Surrogate-model predictions

Ta2C(0001) (P-3m1)/Mg4Ta2O9(0001) (P-3c1) junction by ML-r²SCAN+rVV10 (remark: this method failed a lab check: work of separation) -> ideal work of separation 2.54 J/m2
NiSi(111) (Pnma)/TaNi3(010) (Pmmn) junction by ML-r²SCAN+rVV10 -> ideal work of separation 4.69 J/m2
Fddd TiSi2(010) on Pnma PbBr2(001) by ML-r²SCAN+rVV10 (remark: this method failed a lab check: work of separation) -> ideal work of separation 0.78 J/m2
Fe(110)/rutile-type GeO2(110) interface by ML-r²SCAN+rVV10 (remark: this method failed a lab check: a work of adhesion's change between two substrates) -> ideal work of separation 1.88 J/m2
TiAl(101)/LaInO3(001) interface by ML-r²SCAN+rVV10 (remark: this method failed a lab check: a work of adhesion's change between two substrates) -> ideal work of separation 3.04 J/m2
Pb(001)/Nb-terminated Nb2AlC(0001) interface by ML-r²SCAN+rVV10 (remark: this method has passed no lab check, and failed one on pairs that react) -> ideal work of separation 2.57 J/m2
TiRe(110) (Pm-3m)/TlF(100) (Pbcm) junction by ML-r²SCAN+rVV10 (remark: this method failed a lab check: work of separation) -> ideal work of separation 0.91 J/m2
Er(0001) (P6_3/mmc)/MoB(001) (I4_1/amd) junction by ML-r²SCAN+rVV10 -> ideal work of separation 3.76 J/m2
Ti4O5(101) (I4/m)/TiW(111) (Fd-3m) [bcc (111)] junction by ML-r²SCAN+rVV10 -> ideal work of separation 4.57 J/m2
HfW2(100) (Fd-3m)/ZnS(100) (F-43m) junction by ML-r²SCAN+rVV10 (remark: this method failed a lab check: work of separation) -> ideal work of separation 3.63 J/m2
Ag(111) (Fm-3m)/LaMg3(110) (Fm-3m) junction by ML-r²SCAN+rVV10 -> ideal work of separation 2.01 J/m2
Be(0001) on SiO2(0001) (quartz structure) by ML-r²SCAN+rVV10 (remark: this method failed a lab check: a work of adhesion's change between two substrates) -> ideal work of separation 0.15 J/m2
Cu(111) (Fm-3m)/BaS(100) (Fm-3m) junction by ML-r²SCAN+rVV10 (remark: this method failed a lab check: work of separation) -> ideal work of separation 0.83 J/m2
CoPt(100) (P4/mmm)/LaTaO4(100) (P2_1/c) junction by ML-r²SCAN+rVV10 (remark: this method failed a lab check: work of separation) -> ideal work of separation 1.02 J/m2
Ga(100) (Cmce)/Mo2N(100) (I4_1/amd) junction by ML-r²SCAN+rVV10 -> ideal work of separation 2.63 J/m2
MoO2(010) (P2_1/c)/Ni(100) (Fm-3m) junction by ML-r²SCAN+rVV10 -> ideal work of separation 2.12 J/m2
ThNi2(0001) (P6/mmm)/Zr5Te6(10-10) (P-3m1) junction by ML-r²SCAN+rVV10 -> ideal work of separation 2.66 J/m2
Mo3Ge(100) (Pm-3n)/Fe2B(101) (I4/mcm) junction by ML-r²SCAN+rVV10 -> ideal work of separation 3.91 J/m2
TiH2(101) (I4/mmm)/Sc5Ge3(10-10) (P6_3/mcm) junction by ML-r²SCAN+rVV10 -> ideal work of separation 2.19 J/m2
P6/mmm SrPd5(0001) on Fd-3m SrPd2(111) by ML-r²SCAN+rVV10 -> ideal work of separation 2.85 J/m2
Fd-3m MgCu2(111) on I4/mmm La2BiO2(101) by ML-r²SCAN+rVV10 -> ideal work of separation 1.55 J/m2
Fm-3m Pd(100) on I41/amd SrCu2O2(101) by ML-r²SCAN+rVV10 (remark: this method failed a lab check: work of separation) -> ideal work of separation 1.42 J/m2
NbSi2(10-10) (P6_222)/Mg(0001) (P6_3/mmc) junction by ML-r²SCAN+rVV10 -> ideal work of separation 1.88 J/m2
I4/mcm Nb5Si3(101) on Im-3m Li(110) by ML-r²SCAN+rVV10 -> ideal work of separation 1.98 J/m2
NaErS2(10-11) (R-3m)/YOF(0001) (R-3m) junction by ML-r²SCAN+rVV10 -> ideal work of separation 0.5 J/m2
Ga(010)/anatase-type TiO2(101) interface by ML-r²SCAN+rVV10 (remark: this method failed a lab check: a work of adhesion's change between two substrates) -> ideal work of separation 0.58 J/m2
VRh3(100) (Pm-3m)/BiOI(001) (P4/nmm) junction by ML-r²SCAN+rVV10 (remark: this method failed a lab check: work of separation) -> ideal work of separation 0.97 J/m2
Sn(100)/TiC(001) interface by ML-r²SCAN+rVV10 (remark: this method has passed no lab check, and failed one on pairs that react) -> ideal work of separation 1.23 J/m2
Mo(110)/SrHfO3(001) interface by ML-r²SCAN+rVV10 (remark: this method failed a lab check: a work of adhesion's change between two substrates) -> ideal work of separation 1.94 J/m2
Fm-3m NdSe(100) on Fm-3m Au(100) by ML-r²SCAN+rVV10 -> ideal work of separation 2.05 J/m2
In(101) on SrVO3(110) (cubic perovskite structure) by ML-r²SCAN+rVV10 (remark: this method has passed no lab check, and failed one on pairs that react) -> ideal work of separation 0.65 J/m2
ZrGe(010) (Pnma)/Nb3Te(110) (Pm-3n) junction by ML-r²SCAN+rVV10 -> ideal work of separation 3.92 J/m2